Properties predicted by machine learning for possibly hypothetical materials

| Crystal | Theory | Remark | Electron barrier from the first layer into the second [eV] |
|---|---|---|---|
| junction between LaInO₃ and BaSn₀.₂₅Ti₀.₇₅O₃, strained to NdScO₃ (001) | an ML model of a dielectric-dependent hybrid+SOC | this method failed a lab check | -1.65 |